# Neural-network predictions

With ML-r2SCAN+rVV10, we obtain for a cubic LaZn(110)/triclinic HfZrO4(001) [baddeleyite (001)] junction (remark: this method failed a lab check) a work per unit area to separate the interface into two free surfaces of 1.9 J m⁻².